Machine-learning estimates, not calculations

{"compound": "β-gallium oxide", "system": "nitrogen–tungsten complex (N_i–W_Ga)", "method": "ML-HSE06", "remark": "shallow levels aren't counted", "E(+1/0) - E_VBM [eV]": 2.93}
{"compound": "m-hafnium oxide", "system": "oxygen–selenium complex (O_i–Se_O)", "method": "ML-estimated HSE06", "remark": "shallow levels aren't counted", "E(+2/0) - E_VBM [eV]": 2.4}
{"compound": "theta-Al2O3", "space_group": "C2/m", "system": "F on O's site next to interstitial K", "method": "ML-estimated HSE06", "remark": "shallow levels aren't counted", "E(+2/0) - E_VBM [eV]": 5.15}
{"compound": "monoclinic ZrO2", "space_group": "P21/c", "system": "In on Zr's site next to interstitial Fe", "method": "ML-estimated HSE06", "remark": "shallow levels aren't counted", "E(−2/−3) - E_VBM [eV]": 5.16}